Machine-learning estimates, not calculations

NaTl-type LiGa(111) with a tetragonal TaO2(110) overlayer / surrogate r²SCAN+rVV10 / work of separation per unit area: 1.08 J/m²
tetragonal TiH2(101) with a trigonal PtSe2(0001) overlayer / surrogate r²SCAN+rVV10 / work of separation per unit area: 0.84 J/m²
orthorhombic AuSn4(001) with a body-centered tetragonal In(101) overlayer / surrogate r²SCAN+rVV10 / work of separation per unit area: 1.02 J/m²
trigonal La2O2Se(01-11) with a trigonal La2O2S(01-11) overlayer / surrogate r²SCAN+rVV10 / work of separation per unit area: 1.45 J/m²
fcc Pt(100) with a hexagonal Zr5Al3C(10-10) overlayer / surrogate r²SCAN+rVV10 / work of separation per unit area: 5.93 J/m²
orthorhombic K2PtS2(001) with a thortveitite-type In2Si2O7(110) overlayer / surrogate r²SCAN+rVV10 / work of separation per unit area: 0.45 J/m²
L12 CuAu3(100) with an orthorhombic CrB(111) overlayer / surrogate r²SCAN+rVV10 / work of separation per unit area: 3.06 J/m²
hexagonal Zr(10-11) with a cubic TiW(111) [bcc (111)] overlayer / surrogate r²SCAN+rVV10 / work of separation per unit area: 4.24 J/m²
Fm-3m Al(100) on Pnnm CaBr2(100) / surrogate r²SCAN+rVV10 (remark: this method failed a lab check: work of separation) / work of separation per unit area: 0.18 J/m²
cubic Sr3SnO(110) with an orthorhombic TiSi(110) overlayer / surrogate r²SCAN+rVV10 / work of separation per unit area: 1.55 J/m²
tetragonal La2O2Te(101) with a bcc V(110) overlayer / surrogate r²SCAN+rVV10 (remark: this method failed a lab check: work of separation) / work of separation per unit area: 1.3 J/m²
cubic Na2S(110) with a tetragonal Hf5Te4(110) overlayer / surrogate r²SCAN+rVV10 (remark: this method failed a lab check: work of separation) / work of separation per unit area: 0.56 J/m²
trigonal SrMg2N2(0001) with a rhombohedral Cs2O(0001) overlayer / surrogate r²SCAN+rVV10 / work of separation per unit area: 0.25 J/m²
cubic RbF(100) with a chalcopyrite-type CuPN2(101) overlayer / surrogate r²SCAN+rVV10 / work of separation per unit area: 0.77 J/m²
palmierite-type Ba3P2O8(0001) with a cubic LaPt2(111) overlayer / surrogate r²SCAN+rVV10 (remark: this method failed a lab check: work of separation) / work of separation per unit area: 1.42 J/m²
orthorhombic Ti3B4(001) with a cubic ZrIr3(110) overlayer / surrogate r²SCAN+rVV10 / work of separation per unit area: 5.15 J/m²
F-43m ZnSe(110) on Fm-3m RbBr(110) / surrogate r²SCAN+rVV10 / work of separation per unit area: 0.27 J/m²
monoclinic LaVO4(010) with a 1T'-MoTe2(001) overlayer / surrogate r²SCAN+rVV10 (remark: this method failed a lab check: work of separation) / work of separation per unit area: 0.27 J/m²
cubic BaF2(110) with a C40 TaGe2(0001) overlayer / surrogate r²SCAN+rVV10 (remark: this method failed a lab check: work of separation) / work of separation per unit area: 1 J/m²
CsCl-type TbZn(110) with a hexagonal BaAg5(11-21) overlayer / surrogate r²SCAN+rVV10 / work of separation per unit area: 1.89 J/m²
hexagonal Hf(0001) with a tetragonal ZrAl3(001) overlayer / surrogate r²SCAN+rVV10 / work of separation per unit area: 4.02 J/m²
tetragonal TiSb2(112) with an AuCu3-type TmIn3(111) overlayer / surrogate r²SCAN+rVV10 / work of separation per unit area: 1.64 J/m²
orthorhombic PdF4(110) with a trigonal BaZnO2(10-10) overlayer / surrogate r²SCAN+rVV10 / work of separation per unit area: 2.91 J/m²
cubic MgSe2(100) with a cubic YSb(100) overlayer / surrogate r²SCAN+rVV10 (remark: this method failed a lab check: work of separation) / work of separation per unit area: 1.03 J/m²